# ML estimates for materials that may not exist (not first-principles results)

| Crystal | Symmetry | Case | Method | Remark | E_vac − E_VBM [eV] |
|---|---|---|---|---|---|
| LuCuO3 | P212121 | (010)-oriented surface, from the bulk band edges | ML-r2SCAN+U+rVV10 | - | 6.83 |
| Ca3MgTi2O8 | P-4m2 | (100)-oriented surface, from the bulk band edges | ML-r2SCAN+U | - | 5.97 |
| MgVSiO5 | P1 | (011)-oriented surface, from the bulk band edges | ML-r²SCAN | - | 6.43 |
| LiPrO2 | P21/c | (100)-oriented surface, from the bulk band edges | ML-r²SCAN | 4f levels left out | 4.81 |
| Zn3CdTe4 | P-4m2 | (114) surface, from the bulk band edges | ML-HSE06 | - | 5.60 |
| Na2Cr2O7 | P-1 | (010) surface, from the bulk band edges | ML-HSE06 | - | 8.65 |
| pyrochlore ytterbium dititanate | - | (100)-oriented surface, from the bulk band edges | ML-HSE06 | - | 7.31 |
| Sc2CrCoSe3O3 | P-1 | (100)-oriented surface, from the bulk band edges | ML-HSE06 | - | 5.68 |